Values estimated by a neural network for possibly hypothetical materials:

We ran ML-r2SCAN with HSE06's shift on amorphous Al82Zn14W4 oxide (remark: a learned potential made the glass; this method failed a lab check) and found that its estimated Tauc gap energy ET is 4.73 eV.
We ran ML-DFT-r2SCAN on sodium zinc pyrophosphate(010) surface in P21/c and found that its ionisation energy is 6.52 eV.
We ran ML-DFT-r2SCAN on Cs2Co2O5 in Cmcm (remark: without LO-TO splitting) and found that its highest-frequency Γ mode without LO–TO splitting is 799 cm⁻¹.
We ran ML-DFT-PBEsol on MgAu4Zn2Sn(10-14) surface in R-3m and found that its specific surface energy is 0.76 J m⁻².
We ran ML-r2SCAN+rVV10 on non-crystalline HfSiAlBaON (22.3 at.% Hf, 8.7 at.% Si, 4.5 at.% Al, 2.3 at.% Ba, 44.8 at.% O and 17.4 at.% N) (remark: a learned potential made the glass) and found that its ρ is 7.23 g/cm3.
When CaSnO3/NaSbO3 on LaAl0.75Y0.25O3(001) is calculated with an ML model of a dielectric-dependent hybrid with spin–orbit coupling (remark: this method failed a lab check), the Ev(first layer) - Ev(second layer) is 0.19 eV.
We ran ML-r2SCAN+rVV10 on an orthorhombic Pd3S (001)/cubic BP (110) junction (remark: this method failed a lab check) and found that its interfacial work of separation is 2.22 J m⁻².
We ran ML-r2SCAN+U on FrZnVFe6O18 in P21 and found that its me* is 8.9 m_e.
We ran ML-DFT-r2SCAN on PdHg6(100) surface in P4/mmm and found that its vacuum work function is 4.12 eV.
When non-crystalline Ge-As-In (29 at.% As and 21 at.% In, balance Ge) is calculated with ML-r2SCAN+rVV10 (remark: a learned potential made the glass), the ρ is 5.71 g/cm3.
When Zr6O11 in Pmm2 is calculated with ML-DFT-r2SCAN (remark: without LO-TO splitting), the highest-frequency Γ mode without LO–TO splitting is 691 cm⁻¹.
When perovskite SnCdO3 is calculated with ML-DFT-HSE06, the estimated bandgap energy is 2.53 eV.